Am2Cu12Mo2Ru2O23 (space group No. 7), americium vacancy hopping, ion charge: 3, path: the easiest; ML-r2SCAN on a learned potential's paths; migration barrier: 2.4 eV
AlS3 (space group Cmcm), Al migration by the interstitial mechanism, path: the easiest; ML-r2SCAN+rVV10 on a learned potential's paths; migration barrier: 0.7 eV
GeSb4Se7 (space group No. 164), germanium vacancy hopping, ion charge: 2, path: the easiest; ML-HSE06 on a learned potential's paths; migration barrier: 1.3 eV
LaPd2Si2 (space group No. 139), palladium hopping between interstitial positions, path: the easiest; ML-r2SCAN on a learned potential's paths; migration barrier: 0.6 eV
Nd2MoO6 (space group No. 14), neodymium vacancy hopping, ion charge: 3, path: the easiest; ML-r2SCAN on a learned potential's paths; migration barrier: 1.6 eV
Ag (elemental silver) (space group No. 194), silver hopping between interstitial positions, path: the easiest; ML-r2SCAN on a learned potential's paths; migration barrier: 0.0 eV
CaCuO2 (space group No. 99), calcium vacancy hopping, ion charge: 2, path: the easiest; ML-r2SCAN on a learned potential's paths; migration barrier: 1.3 eV
Sr5O3 (space group No. 166), oxygen vacancy hopping, path: the easiest; ML-r2SCAN on a learned potential's paths; migration barrier: 2.0 eV
Ca9Hg3P14 (space group No. 167), phosphorus hopping between interstitial positions, ion charge: 2, path: the easiest; ML-HSE06 on a learned potential's paths; migration barrier: 1.0 eV
AgHC2O2 (space group No. 14), oxygen vacancy hopping, ion charge: -2, path: the easiest; ML-r2SCAN on a learned potential's paths; migration barrier: 0.7 eV
Mo30FeCoO32 (space group No. 47), molybdenum vacancy hopping, ion charge: 2, path: the easiest; ML-r2SCAN+U on a learned potential's paths; migration barrier: 2.7 eV
Mg8SnGe7Te16 (space group No. 3), magnesium vacancy hopping, ion charge: 2, path: the easiest; ML-HSE06 on a learned potential's paths; migration barrier: 0.9 eV
AgZrS2 (space group No. 166), sulfur vacancy hopping, path: the easiest; ML-r2SCAN on a learned potential's paths; migration barrier: 1.0 eV
Tl3PbBr5 (space group P41), Pb migration by the interstitial mechanism, charge: 1, path: the easiest; ML-HSE06 on a learned potential's paths; migration barrier: 0.4 eV
V2Si5Ir2O6 (space group No. 193), silicon vacancy hopping, path: the easiest; ML-r2SCAN+U on a learned potential's paths; migration barrier: 1.7 eV
CoNiGa4 (space group No. 123), gallium hopping between interstitial positions, path: the easiest; ML-r2SCAN on a learned potential's paths; migration barrier: 0.4 eV